Surrogate-model predictions

A Li_i interstitial beside interstitial hydrogen in θ-Al2O3 [C2/m] was studied in ML-predicted HSE06, where its binding energy (positive if they attract) (H_i(+1) + Li_i(+1) → H_i–Li_i(+2)) equals -0.41 eV.

Substitutional Ga on the Si site and Sn on the C sublattice on neighbouring sites in 4H-SiC was studied in estimated HSE06 (remark: shallow levels aren't counted), where its 0/-1 thermodynamic level (from VBM) equals 1.6 eV.